crystal  symmetry  system  method  result
Fe$_{5}$In$_{2}$Ge(321) slab  I4/mcm  -  ML-r²SCAN  *COOH adsorption energy ΔE from r2SCAN -1.37 eV
Pt$_{2}$Au(11-22) slab  P6$_{3}$/mmc  -  ML-BEEF-vdW, on RPBE's structures  ΔE$_{ads}$ of H* (DFT, BEEF-vdW) -0.35 eV
Ag$_{2}$ZnSiTeSe$_{3}$(010) slab  Cm  -  ML-r²SCAN  E$_{ad}$ of F using r²SCAN -0.42 eV
Hf$_{3}$VFe$_{8}$(10-11) slab  R3m  -  ML-BEEF-vdW, on RPBE's structures  BEEF-vdW adsorption energy of CO -2.20 eV
Ba$_{2}$RuCu$_{2}$(010) slab  Cmcm  -  ML-r²SCAN  E$_{ad}$ of H using r²SCAN -0.55 eV
TiIn(10-10) slab  P6$_{3}$/mmc  -  an ML model of the study of adsorption in HSE06 (starting from r2SCAN+rVV10's structures)  E$_{ads}$(S) from HSE06 -2.55 eV
BaIrSn$_{2}$(010) slab  Cmcm  -  an ML model of the study of adsorption in HSE06 (starting from r2SCAN+rVV10's structures)  CO adsorption energy (HSE06) -0.87 eV
TiRu$_{2}$P$_{3}$(11-20) slab  P-6  -  ML-RPBE  RPBE ΔE$_{ads}$(*N) -0.27 eV
NiCu$_{4}$Ag(111) slab  F-43m  -  an ML model of the study of adsorption in HSE06+D4 (starting from r2SCAN's structures)  S adsorption energy (HSE06+D4) -1.86 eV
BaY$_{2}$ZnO$_{5}$(100) slab  Pnma  -  an ML model of the study of adsorption in HSE06 (starting from r2SCAN's structures)  E$_{ads}$(F) from HSE06 0.03 eV
W3Co3N  Fd-3m  (111) surface  ML-RPBE  RPBE-calculated adsorption energy E$_{ads}$ for OH -1.08 eV
BaPt$_{2}$Al$_{3}$(11-3) slab  C2/m  -  an ML model of the study of adsorption in HSE06+D4 (starting from r2SCAN's structures)  HSE06-D4 adsorption energy of H$_{2}$O -0.82 eV
ScPt$_{2}$Ta$_{2}$(100) slab  Pmmn  -  an ML model of the study of adsorption in HSE06 (starting from r2SCAN+rVV10's structures)  CO adsorption energy (HSE06) -2.30 eV
Sc$_{2}$C(0001) slab  P-3m1  -  ML-BEEF-vdW, on RPBE's structures  ΔE$_{ads}$ of O* (DFT, BEEF-vdW) -3.48 eV
IrPdAs4  P21/c  (10-4) surface  an ML model of the study of adsorption in HSE06+D4 (starting from r2SCAN's structures)  H adsorption energy (HSE06+D4) -0.49 eV
Hg$_{3}$Nb$_{13}$C$_{12}$(2-1-11) slab  P-31m  -  ML-RPBE  RPBE ΔE$_{ads}$(*O) -0.75 eV
FeGaOW(100) slab  P2$_{1}$/c  -  an ML model of the study of adsorption in HSE06+D4 (starting from r2SCAN's structures)  H adsorption energy (HSE06+D4) -0.31 eV
Cu$_{5}$F(0001) slab  P-3m1  -  an ML model of the study of adsorption in HSE06+D4 (starting from r2SCAN's structures)  S adsorption energy (HSE06+D4) -0.40 eV
Sc$_{2}$ZnGePt$_{2}$(210) slab  Pm  -  ML-RPBE  RPBE ΔE$_{ads}$(*O) -1.49 eV
CrPt$_{2}$(100) slab  Pnma  -  an ML model of the study of adsorption in HSE06+D4 (starting from r2SCAN's structures)  H adsorption energy (HSE06+D4) -0.77 eV
Ni$_{3}$Pd$_{2}$(0001) slab  R-3m  -  ML-r²SCAN  E$_{ad}$ of O using r²SCAN 1.92 eV
MnYC(111) slab  P2$_{1}$2$_{1}$2  -  ML-RPBE  RPBE ΔE$_{ads}$(*O) -2.58 eV
Zr$_{3}$O$_{5}$(O$_{2}$)  P2$_{1}$/c  (11-1) surface plane  ML-RPBE  RPBE ΔE$_{ads}$(*H) -0.11 eV
HfN  Fm-3m  (100) surface  an ML model of the study of adsorption in HSE06+D4 (starting from r2SCAN+rVV10's structures)  HSE06-D4 adsorption energy of CO -1.35 eV
NiSi(011) slab  Pnma  -  an ML model of the study of adsorption in HSE06 (starting from r2SCAN+rVV10's structures)  E$_{ads}$(S) from HSE06 -0.91 eV
InZrN2  Pnma  (001) surface  ML-RPBE  RPBE ΔE$_{ads}$(*O) 0.44 eV
SrTi$_{5}$N$_{7}$(131) slab  Cmcm  -  an ML model of the study of adsorption in HSE06+D4 (starting from r2SCAN's structures)  HSE06-D4 adsorption energy of CO -1.62 eV
Zn$_{5}$N$_{3}$(20-1) slab  C2/m  -  ML-r²SCAN  E$_{ad}$ of C using r²SCAN 3.14 eV
NiPdSi$_{2}$(110) slab  Pmc2$_{1}$  -  ML-RPBE  RPBE-calculated adsorption energy E$_{ads}$ for OH -0.98 eV
AgAuZnSiS$_{4}$(102) slab  Pna2$_{1}$  -  an ML model of the study of adsorption in HSE06 (starting from r2SCAN's structures)  CO adsorption energy (HSE06) -0.46 eV
ScTaAl$_{2}$(110) slab  P4/mmm  -  ML-RPBE  RPBE-calculated adsorption energy E$_{ads}$ for N$_{2}$ -1.70 eV
Ba$_{3}$ZnO$_{4}$(10-2) slab  P2$_{1}$/m  -  an ML model of the study of adsorption in HSE06 (starting from r2SCAN+rVV10's structures)  CO adsorption energy (HSE06) -0.66 eV